{"formula": "RhRu3Ca8", "sg": "Cm", "xc": "ML-r²SCAN", "lowest plasma frequency [eV]": 1.7}
{"formula": "BiScSe3", "sg": "R3m", "xc": "ML-r2SCAN+rVV10", "hydrostatic bulk modulus [GPa]": 34}
{"formula": "Pd3Au2Ca2", "sg": "C2/m", "xc": "ML-r²SCAN", "estimated band gap with spin-orbit coupling [eV]": 0.0}
{"formula": "cubic Nb3Pt(100) contact on triclinic HfZrO4(001) [baddeleyite (001)]", "xc": "ML-r2SCAN+rVV10 with HSE06 band edges", "remark": "this method failed a lab check", "hole barrier [eV]": 4.2}